# Properties predicted by machine learning (not first-principles results)

ML-HSE06 hybrid DFT gives Sn7S10 (R32) a n<sub>max</sub> − n<sub>min</sub> of 0.100.

ML-r2SCAN+U gives orthorhombic ErNi2ScO5 (Cmc21) (remark: 4f moments left out) a magnetization of 0.002 T.

ML-r2SCAN meta-GGA predicts that K3IO4 (Pmn21) has a hole density-of-states effective mass of 6.5 m_e.

ML-r2SCAN meta-GGA gives PtSc<sub>3</sub> (No. 62) a lowest bulk plasmon energy of 12.8 eV.

ML-r2SCAN+rVV10 gives cubic ZnS(100) on cubic SiGe(110) a shortest interatomic distance across the interface of 2.21 Å.

ML-r2SCAN meta-GGA gives B<sub>8</sub>CdHgScTlZr<sub>4</sub> (No. 157) a mass density of 7.85 g/cm³.

ML-r2SCAN+rVV10 predicts that As<sub>2</sub>BeF<sub>12</sub> (No. 2) (at 300 K) has an upper cut-off frequency enclosing 50% of the integrated spectral thermal conductivity κ(ω) of 42.3 cm-1.

ML-r2SCAN meta-GGA gives Al<sub>2</sub>Ba<sub>3</sub>Si<sub>2</sub> (No. 71) an energy width ΔE of the hyperbolic window of 0.241 eV.

ML-r2SCAN meta-GGA predicts that InTa<sub>4</sub>Te<sub>5</sub> (No. 194) has a D(E<sub>F</sub>) with spin-orbit interaction of 0.430 per eV per atom.

ML-r2SCAN meta-GGA gives Bi<sub>4</sub>O<sub>9</sub>Zn (No. 13) a r2SCAN band gap before spin-orbit correction of 1.54 eV.

ML-r2SCAN meta-GGA predicts that TmZr2Sb2AsP2 (P-6m2) has a formation energy per atom including spin-orbit coupling of -1.16 eV atom⁻¹.

ML-r2SCAN meta-GGA predicts that La14Sc8Al3ZnSn8 (P-3m1) has a ratio of bulk to shear moduli (K/G) of 1.77.

ML-r2SCAN meta-GGA predicts that CuLa<sub>2</sub>N<sub>2</sub> (No. 139) has an imaginary part of the dielectric function at 633 nm of 3.3.

ML-r2SCAN+rVV10 gives RbKBr2 (R-3m) a CB1–CB2 separation of 2.27 eV.

ML-r2SCAN meta-GGA predicts that FeMnNb<sub>10</sub>Pt (No. 8) has a C<sub>11</sub> of 280 GPa.

ML-r2SCAN meta-GGA gives C<sub>3</sub>P<sub>2</sub>Y<sub>2</sub> (No. 12) an interband part of Im ε(ω) at a photon energy of 0.5 eV of 12.6.

ML-r2SCAN meta-GGA predicts that Al<sub>3</sub>AuCa (No. 107) has a transverse wave speed c<sub>T</sub> of 2.71 km/s.

ML-r2SCAN+SOC predicts that CsSrCl3 (P-3) has a SOC-corrected r2SCAN band gap of 5.92 eV.

ML-r2SCAN meta-GGA predicts that a (110) slab of AlNi<sub>3</sub> (No. 221) has a mean tensile surface stress (τ<sub>11</sub> + τ<sub>22</sub>)/2 of 1.68 N/m.

ML-r2SCAN meta-GGA predicts that B<sub>16</sub>Co<sub>7</sub>Ni<sub>7</sub>Sr<sub>4</sub> (No. 5) has a bare conduction-electron plasma energy E<sub>p</sub> of 1.79 eV.

ML-r2SCAN meta-GGA gives Ga<sub>3</sub>PdRh<sub>2</sub>Y<sub>2</sub> (No. 8) a lowest bulk plasmon energy of 14.1 eV.

ML-r2SCAN+rVV10 with HSE06 band edges predicts that a Sn-for-Ga substitution in AgGaSe<sub>2</sub> (No. 122) (remark: further charges may be stable) has a (0/1-) thermodynamic transition level below the conduction band edge of 0.01 eV.

ML-r2SCAN shifted to the HSE06 gap gives SmY15O24 (P-31m) an Abbe value of 44.2.

ML-HSE06 hybrid DFT gives LaAc3Al4O12 (R-3m) a n<sub>max</sub> − n<sub>min</sub> of 0.012.

ML-r2SCAN meta-GGA gives BaNaO<sub>6</sub>WY (No. 131) a magnetic moment per atom of 0.000 μB per atom.

ML-r2SCAN shifted to the HSE06 gap gives CuO<sub>8</sub>W<sub>2</sub>Y (No. 1) a refractive index at a wavelength of 589 nm of 2.45.

ML-r2SCAN+U+rVV10 shifted to the HSE06 gap gives FeB(PO4)2 (P21/m) a photon energy at which the direct absorption coefficient reaches 1 μm⁻¹ of 4.04 eV.

ML-r2SCAN+rVV10 predicts that Ba<sub>2</sub>Cl<sub>3</sub>H<sub>3</sub>Mn<sub>4</sub>O<sub>3</sub> (No. 156) has an effective hole mass parallel to the ab plane of 6.0 m_e.

ML-r2SCAN+rVV10 gives Ra<sub>3</sub>SSe<sub>2</sub> (No. 71) an estimated E<sub>g</sub>^dir of 2.62 eV.

ML-HSE06 hybrid DFT gives Cl<sub>3</sub>KPd (No. 62) an estimated band-gap energy (incl. SOC) of 2.72 eV.

ML-r2SCAN meta-GGA predicts that shandite-type In<sub>2</sub>Ni<sub>3</sub>Se<sub>2</sub> has an energy width ΔE of the hyperbolic window of 0.000 eV.

ML-r2SCAN meta-GGA predicts that CaSn<sub>8</sub>Sr<sub>2</sub>Ta<sub>2</sub> (No. 166) has a C<sub>12</sub> of 39 GPa.